# ML estimates for possibly hypothetical materials

Within ML-r2SCAN+rVV10 with HSE06 band edges, I4mm BaSrTi2O6(100) [perovskite (110)] on P4mm BaTiO3(100), fit 2 is found to have a barrier height for holes going from BaSrTi2O6 to BaTiO3 of 0.02 eV.
Within ML-r2SCAN+rVV10 with HSE06 band edges, the rhombohedral Sr2NI (0001)/cubic perovskite KMgH3 (100) interface is found to have a barrier height for holes going from Sr2NI to KMgH3 of -1.25 eV.